Q: What does ML-r2SCAN with HSE06 band edges give for Ni2In/BeTe(110) (remark: this method failed a lab check)?
A: The electron injection barrier is 1.74 eV.

Q: What does ML-r2SCAN with HSE06 band edges give for Zr2Pd on Ga2AsSb(001) (remark: this method failed a lab check)?
A: The electron injection barrier is 0.00 eV.

Q: What does ML-r2SCAN with HSE06 band edges give for VPd2/4H-SiC(000-1) (remark: this method failed a lab check)?
A: The electron injection barrier is 1.17 eV.

Q: What does ML-r2SCAN with HSE06 band edges give for Ni3Sn4/GaP(100) (remark: this method failed a lab check)?
A: The electron injection barrier is 1.30 eV.

Q: What does ML-r2SCAN with HSE06 band edges give for HfPd3/AlN(000-1) (remark: this method failed a lab check)?
A: The electron injection barrier is 2.50 eV.

Q: What does ML-r2SCAN with HSE06 band edges give for LaPd5/Si(111), with segregated Y (remark: this method failed a lab check)?
A: The electron injection barrier is 0.52 eV.

Task: estimate the ML-r2SCAN with HSE06 band edges result for Ni2B/InP(100) (remark: this method failed a lab check).
Answer: electron injection barrier 0.41 eV

Task: estimate the ML-r2SCAN with HSE06 band edges result for ScGa2/GaN(0001) (remark: this method failed a lab check).
Answer: electron injection barrier 0.72 eV

Task: estimate the ML-r2SCAN with HSE06 band edges result for Ni3Sn4/Cd2SeTe(110) (remark: this method failed a lab check).
Answer: electron injection barrier 0.05 eV

Q: What does ML-r2SCAN with HSE06 band edges give for ErBi/ZnO(0001) (remark: this method failed a lab check; 4f levels left out)?
A: The electron injection barrier is -0.67 eV.

Q: What does ML-r2SCAN with HSE06 band edges give for ZrW2/AlAs(001) (remark: this method failed a lab check)?
A: The electron injection barrier is 0.69 eV.

Task: estimate the ML-r2SCAN with HSE06 band edges result for CrP2/AlN(000-1) (remark: this method failed a lab check).
Answer: electron injection barrier 2.45 eV

Q: What does ML-r2SCAN with HSE06 band edges give for Ho/GaN(000-1) (remark: this method failed a lab check; 4f levels left out)?
A: The electron injection barrier is 0.34 eV.

Q: What does ML-r2SCAN with HSE06 band edges give for PdGa on 4H-SiC(000-1) (remark: this method failed a lab check)?
A: The electron injection barrier is 1.76 eV.

Task: estimate the ML-r2SCAN with HSE06 band edges result for LaRu2 on H-terminated diamond(110) (remark: this method failed a lab check).
Answer: electron injection barrier 3.64 eV

Task: estimate the ML-r2SCAN with HSE06 band edges result for YPd3 on AlGaN2(0001) (remark: this method failed a lab check).
Answer: electron injection barrier 1.95 eV

Q: What does ML-r2SCAN with HSE06 band edges give for Au2Bi/3C-SiC(100) (remark: this method failed a lab check)?
A: The electron injection barrier is 0.40 eV.

Task: estimate the ML-r2SCAN with HSE06 band edges result for TaNi3/GaAs(100) (remark: this method failed a lab check).
Answer: electron injection barrier 0.67 eV

Task: estimate the ML-r2SCAN with HSE06 band edges result for TiIr/GaN(000-1) (remark: this method failed a lab check).
Answer: electron injection barrier 0.70 eV

Task: estimate the ML-r2SCAN with HSE06 band edges result for Ni2In/O-terminated diamond(111) (remark: this method failed a lab check).
Answer: electron injection barrier 4.03 eV

Q: What does ML-r2SCAN with HSE06 band edges give for Yb3Si5/GaN(10-10) (remark: this method failed a lab check)?
A: The electron injection barrier is 0.84 eV.

Q: What does ML-r2SCAN with HSE06 band edges give for PtSn4/Ge(111) (remark: this method failed a lab check)?
A: The electron injection barrier is 0.69 eV.

Task: estimate the ML-r2SCAN with HSE06 band edges result for VIr3/InGaP2(001) (remark: this method failed a lab check).
Answer: electron injection barrier 0.77 eV

Task: estimate the ML-r2SCAN with HSE06 band edges result for Ca2N/Si(111) (remark: this method failed a lab check).
Answer: electron injection barrier 0.63 eV

Task: estimate the ML-r2SCAN with HSE06 band edges result for Ta2Co/AlGaN2(0001) (remark: this method failed a lab check).
Answer: electron injection barrier 1.05 eV

Q: What does ML-r2SCAN with HSE06 band edges give for HfIr3 on ZnS(110) (remark: this method failed a lab check)?
A: The electron injection barrier is 1.25 eV.

Task: estimate the ML-r2SCAN with HSE06 band edges result for Hf5Ga3/AlN(0001) (remark: this method failed a lab check).
Answer: electron injection barrier 2.21 eV

Task: estimate the ML-r2SCAN with HSE06 band edges result for ScPd/Si(100), with segregated Sn (remark: this method failed a lab check).
Answer: electron injection barrier 0.23 eV

Q: What does ML-r2SCAN with HSE06 band edges give for Pt3Si on Ge(110) (remark: this method failed a lab check)?
A: The electron injection barrier is 0.64 eV.

Task: estimate the ML-r2SCAN with HSE06 band edges result for VP4 on AlGaN2(0001) (remark: this method failed a lab check).
Answer: electron injection barrier 1.38 eV

Task: estimate the ML-r2SCAN with HSE06 band edges result for Ti2AlC/Si(110) (remark: this method failed a lab check).
Answer: electron injection barrier 0.31 eV

Task: estimate the ML-r2SCAN with HSE06 band edges result for Zn/H-terminated diamond(110) (remark: this method failed a lab check).
Answer: electron injection barrier 4.91 eV